BaMg2Zn2 intermetallic (No. 139), neutral Zn vacancy, Zn-rich / ML-r2SCAN / formation energy 0.7 eV
Zr2BO8P (No. 82), neutral O vacancy, O-rich / ML-r2SCAN / formation energy 4.7 eV
In2Cu10Si3PbSe16 (No. 2), neutral Si vacancy, Si-rich / ML-r2SCAN / formation energy 2.4 eV
ScMg2Pd intermetallic (No. 216), neutral Mg vacancy, Mg-rich / ML-r2SCAN / formation energy 0.5 eV